Machine-learning estimates for real and hypothetical materials.

According to ML-r2SCAN+rVV10, the AgCSO3F3 bilayer (remark: this method failed a lab check) has a work of separation of 0.15 J/m2.
According to ML-r2SCAN+rVV10, the Ta2S bilayer (remark: this method failed a lab check) has a work of separation of 0.62 J/m2.
At the ML-r2SCAN meta-GGA level, NH4Br [P4/nmm, tetragonal] shows an isotopically pure average lattice thermal conductivity at 300 K (r2SCAN, BTE) of 2.6 W/m·K.
According to ML-HSE06 hybrid DFT, a H_i center in PtN2S2 [C2/m, monoclinic] (remark: further charges may be stable) has a (+/0) donor level above the valence band of 1.6 eV.